Rh(111) on S-ended Ti2SC(0001) (211 MAX structure) / ML-r2SCAN+rVV10 (remark: this method failed a lab check) / W_sep 2.45 J m-2
Cu(111)/BeO(11−20) (wurtzite type) interface / ML-r2SCAN+rVV10 (remark: this method failed a lab check) / W_sep 0.64 J m-2
Ce(111)/Ta2O5(111) (B-type pentoxide type) interface / ML-r2SCAN+rVV10 (remark: this method failed a lab check) / W_sep 2.12 J m-2
Pt(001)/Ta-terminated TaN(0001) (tungsten carbide structure) interface / ML-r2SCAN+rVV10 (remark: this method failed a lab check) / W_sep 6.49 J m-2
Pb(111)/Ta-terminated TaB2(0001) (aluminium diboride type) interface / ML-r2SCAN+rVV10 (remark: this method failed a lab check) / W_sep 2.72 J m-2
AgMg(110)/Ca-terminated CaZrO3(010) (orthorhombic perovskite type) interface / ML-r2SCAN+rVV10 (remark: this method failed a lab check) / W_sep 0.94 J m-2
Re(0001)/TiO2-terminated SrTiO3(001) (cubic perovskite type) interface / ML-r2SCAN+rVV10 (remark: this method failed a lab check) / W_sep 1.79 J m-2
Pb(111)/MoB2(10−14) (rhombohedral MoB2 type) interface / ML-r2SCAN+rVV10 (remark: this method failed a lab check) / W_sep 1.63 J m-2